Within ML-r2SCAN+rVV10 with HSE06 band edges, a film of magnesium ditelluride (100) (Pa-3) on aluminum phosphide (110) (F-43m) is found to have a valence offset (film less substrate) of 0.71 eV.
a film of beryllium oxide (11-20) (P6₃mc) on gallium arsenide (110) (F-43m) was studied in ML-r2SCAN+rVV10 with HSE06 band edges, where its valence offset (film less substrate) equals -3.85 eV.
a film of barium telluride (100) (Fm-3m) on neodymium niobate (010) (C2/c) was studied in ML-r2SCAN+rVV10 with HSE06 band edges (remark: 4f levels left out), where its valence offset (film less substrate) equals 3.36 eV.
Within ML-r2SCAN+rVV10 with HSE06 band edges, P21/c XeF4(100) on P21 HfZrO4(10-2) [ferroelectric hafnia (210)] is found to have a valence offset (film less substrate) of -1.26 eV.
a film of silver thiophosphate (100) (Pmn2₁) on Ba₂ZnN₂(101) (I4/mmm) was studied in ML-r2SCAN+rVV10 with HSE06 band edges, where its valence offset (film less substrate) equals -1.19 eV.
a film of Ba₂Bi₂O₅(10-1) (P2₁/c) on tungsten disulfide (0001) (P6₃/mmc) was studied in ML-r2SCAN+rVV10 with HSE06 band edges, where its valence offset (film less substrate) equals 0.42 eV.
Within ML-r2SCAN+rVV10 with HSE06 band edges, a film of lead iodide (0001) (P6₃mc) [4H polytype] on thulium nitride (100) (Fm-3m) (remark: 4f levels left out) is found to have a valence offset (film less substrate) of -2.32 eV.
Within ML-r2SCAN+rVV10 with HSE06 band edges, Pnma Sb2Se3(100) on F-43m TiNiSn(100), fit 3 is found to have a valence offset (film less substrate) of -0.37 eV.
a film of thallium bromide (110) (Pm-3m) on tin dioxide (110) (P4₂/mnm) was studied in ML-r2SCAN+rVV10 with HSE06 band edges, where its valence offset (film less substrate) equals 1.83 eV.
Within ML-r2SCAN+rVV10 with HSE06 band edges, a film of potassium bromide (110) (Fm-3m) on zirconium oxysulfide (100) (P2₁3) is found to have a valence offset (film less substrate) of -1.33 eV.
a film of lead sulfide (100) (Fm-3m) on hafnium disulfide (0001) (P-3m1) was studied in ML-r2SCAN+rVV10 with HSE06 band edges, where its valence offset (film less substrate) equals 1.75 eV.
Within ML-r2SCAN+rVV10 with HSE06 band edges, a film of sodium lutetium sulfide (0001) (R-3m) on zirconium trisulfide (001) (P2₁/m) is found to have a valence offset (film less substrate) of 1.58 eV.